Estimates for ideal, clean interfaces

Compound, Functional, Remark, W_sep [J/m2]
SnO₂(101) [P4₂/mnm] covered by BaAg₅(10-10) [P6/mmm], ML-estimated r2SCAN+rVV10, this method failed a lab check: work of separation, 2.1
Bi₂SiO₅(100) [Cmc2₁] covered by NbPd₃(001) [I4/mmm], ML-estimated r2SCAN+rVV10, this method failed a lab check: work of separation, 3.4
Pm-3m LiTl(111) on Fm-3m YH2(111), ML-estimated r2SCAN+rVV10, -, 1.1
Fm-3m ErAs(100) on P-4m2 AlGaAs2(100) [zincblende (110)], ML-estimated r2SCAN+rVV10, this method failed a lab check: work of separation, 0.8
BaZnF₄(010) [Cmc2₁] covered by AuSn(10-10) [P6₃/mmc], ML-estimated r2SCAN+rVV10, this method failed a lab check: work of separation, 0.4
Cmcm ZrSi2(010) on Pnma NiSi(111), ML-estimated r2SCAN+rVV10, -, 3.6
CoGa₃(111) [P4₂/mnm] covered by HfH₂(101) [I4/mmm], ML-estimated r2SCAN+rVV10, -, 2.3
CaS(100) [Fm-3m] covered by Ir(111) [Fm-3m], ML-estimated r2SCAN+rVV10, this method failed a lab check: work of separation, 1.4
Fe₄N(110) [Pm-3m] covered by HoMg(110) [Pm-3m], ML-estimated r2SCAN+rVV10, -, 3.6
Sr₂TiO₄(001) [I4/mmm] covered by LaZn(111) [Pm-3m], ML-estimated r2SCAN+rVV10, this method failed a lab check: work of separation, 1
NiMnSb(110) [F-43m] covered by NiSb₂(110) [Pnnm], ML-estimated r2SCAN+rVV10, -, 2
Ag₂O₃(010) [Fdd2] covered by VNi₃(001) [I4/mmm], ML-estimated r2SCAN+rVV10, this method failed a lab check: work of separation, 8
HfPdSn(100) [F-43m] covered by TiN(100) [Fm-3m], ML-estimated r2SCAN+rVV10, this method failed a lab check: work of separation, 1.4
ThN(111) [Fm-3m] covered by PtSn₂(111) [Fm-3m], ML-estimated r2SCAN+rVV10, -, 2.5
NaYS₂(10-14) [R-3m] covered by ScB₂(10-11) [P6/mmm], ML-estimated r2SCAN+rVV10, this method failed a lab check: work of separation, 0.9
interface between Nb(110) and B-terminated YB₂(0001), ML-estimated r2SCAN+rVV10, "this method has passed no lab check, and failed one on pairs that react", 6.4
P42/mnm IrO2(100) on Fm-3m Mg2Si(111), ML-estimated r2SCAN+rVV10, this method failed a lab check: work of separation, 2.3
AgIn₅Se₈(001) [P-42m] covered by PtGeSe(010) [Pca2₁], ML-estimated r2SCAN+rVV10, -, 0.5
P63/mmc Ti(10-11) on P4/nmm LaOBr(001), ML-estimated r2SCAN+rVV10, this method failed a lab check: work of separation, 0.7
KNbO₃(100) [Amm2] covered by MnAs(10-10) [P6₃/mmc], ML-estimated r2SCAN+rVV10, this method failed a lab check: work of separation, 0.4
SrSb₂O₆(10-12) [P-31m] covered by FeS₂(100) [Pa-3], ML-estimated r2SCAN+rVV10, -, 1
CdSe(10-10) [P6₃mc] covered by Dy(0001) [P6₃/mmc], ML-estimated r2SCAN+rVV10, this method failed a lab check: work of separation, 1.7
Nb₅Se₄(110) [I4/m] covered by Cu(111) [Fm-3m], ML-estimated r2SCAN+rVV10, -, 1.7
P63/mmc Os(0001) on P63/mmc BaNiO3(11-20), ML-estimated r2SCAN+rVV10, this method failed a lab check: work of separation, 2